Neural-network predictions for real and hypothetical materials (not simulated directly)

Formula  Theory  Remark  Work of separation [J/m²]
bcc molybdenum(100)/perovskite gadolinium scandate (100) interface  ML-r2SCAN+rVV10  this method failed a lab check  2.08
rhombohedral indium fluoride (01$\bar{1}$2)/gallium selenide (0001) [P6$_{3}$/mmc] interface  ML-r2SCAN+rVV10  this method failed a lab check  0.19
P4/mmm TiAl(110) on P-6m2 WC(10-11)  ML-r2SCAN+rVV10  this method failed a lab check  4.28
columbite calcium metaniobate (100)/tetragonal barium titanate (110) interface  ML-r2SCAN+rVV10  this method failed a lab check  1.06
tetragonal Ca$_{4}$Sb$_{2}$O(001)/orthorhombic strontium hafnate (101) interface, coincidence cell 2  ML-r2SCAN+rVV10  this method failed a lab check  1.32
Fm-3m BaSe(100) on Fm-3m CdO(100)  ML-r2SCAN+rVV10  this method failed a lab check  0.65
I-42m Cu2CdSiTe4(110) on Fm-3m SrO(100)  ML-r2SCAN+rVV10  this method failed a lab check  0.58
tetragonal SmSF(001)/tetragonal copper gallium diselenide (103) interface  ML-r2SCAN+rVV10  this method failed a lab check  0.66